Learned estimates of DFT results for real and hypothetical materials:

a film of KDyS2(10-14) on HfS2(0001) was studied in ML-r2SCAN+rVV10 with HSE06 band edges (remark: 4f levels left out), where its VBO (KDyS2 − HfS2) equals 1.1 eV.
a film of RbNdO2(10-14) on La2Zr2O7(110) was studied in ML-r2SCAN+rVV10 with HSE06 band edges (remark: 4f levels left out), where its VBO (RbNdO2 − La2Zr2O7) equals 0.9 eV.
Pm-3m RbCaF3(100) on P21/m HfS3(001) was studied in ML-r2SCAN+rVV10 with HSE06 band edges, where its VBO (RbCaF3 − HfS3) equals -1.7 eV.
Within ML-r2SCAN+rVV10 with HSE06 band edges, a film of KCl(100) on c-BN(110) is found to have a VBO (KCl − BN) of 0.3 eV.
Within ML-r2SCAN+rVV10 with HSE06 band edges, a film of HfS2(0001) on ZnSiN2(100) is found to have a VBO (HfS2 − ZnSiN2) of 0.3 eV.
a film of Rb2PbCl6(111) on tetragonal HfO2(101) was studied in ML-r2SCAN+rVV10 with HSE06 band edges, where its VBO (Rb2PbCl6 − HfO2) equals -0.6 eV.
a film of AgLaOS(001) on monoclinic Ga2O3(100) was studied in ML-r2SCAN+rVV10 with HSE06 band edges, where its VBO (AgLaOS − Ga2O3) equals 3.2 eV.
Pnna SnWO4(010) on Fd-3m Si(111) was studied in ML-r2SCAN+rVV10 with HSE06 band edges, where its VBO (SnWO4 − Si) equals -0.7 eV.
P63mc CdSe(10-10) on Fm-3m NaI(100) was studied in ML-r2SCAN+rVV10 with HSE06 band edges, where its VBO (CdSe − NaI) equals 0.7 eV.
P4/nmm LaSF(001) on R-3m RbDyO2(10-14) was studied in ML-r2SCAN+rVV10 with HSE06 band edges (remark: 4f levels left out), where its VBO (LaSF − RbDyO2) equals -0.1 eV.
Within ML-r2SCAN+rVV10 with HSE06 band edges, a film of RbF(100) on La2Zr2O7(110) is found to have a VBO (RbF − La2Zr2O7) of -2.0 eV.
a film of SiS2(110) on Cu2ZnPtS4(100) [I-4] was studied in ML-r2SCAN+rVV10 with HSE06 band edges, where its VBO (SiS2 − Cu2ZnPtS4) equals -1.0 eV.